ML-r2SCAN gives the (010) surface of Hf6SiGeC2 (space group Cm) a work function of 3.8 eV.